1. CBr6N8O5 [P21/m, no. 11]: ML-r2SCAN+rVV10 mean electron effective mass 3 m_e
2. a-Al0.9Y0.1O1.5 on Ge: ML-r2SCAN with hybrid band edges (remark: a learned potential made the glass; this method failed a lab check) electron barrier 2.8 eV